Estimates, from a fitted model

Each compound, then its ML-estimated formation enthalpy [eV/atom]
BaTiAlO$_4$F: -3.5
MoF2: -2.2
RuV$_3$: -0.30
ScEuS$_3$: -2.2
Co$_2$GeMo: -0.21
O3Hg2: -0.16
B$_2$Co (space group Fd$\bar{3}$m, #227): -0.20
TeAs$_2$: -0.06
PbPd: -0.36
GdLaO$_3$: -3.8
Nd$_4$O: -1.2
Rb$_2$As$_3$: -0.47
Ru$_2$V: -0.13
Ce$_3$CsTeBr$_8$: -2.2
Pb$_2$FeO$_5$: -1.2
Tl2Se3: -0.23
LaBe2HO4: -2.9
N$_2$Sr$_3$: -0.70
GaK (space group Fm$\bar{3}$m, #225): -0.17
Cu$_{0.3}$Ba$_{0.7}$AsO$_{5.5}$H$_4$: -1.5
BrCl (space group Cmcm, #63): -0.12
SnFeLi$_2$Se$_4$: -0.79
Rh$_3$Gd: -0.51
Tb7Cl9O6: -3.3